Estimated by a model fitted to DFT

Formula; Functional; Remark; Work of separation [J/m²]
cubic LaSn₃(100)/tetragonal AlInP₂(112) [zincblende (110)] interface; estimated r2SCAN+rVV10; this method failed a lab check: work of separation; 1.13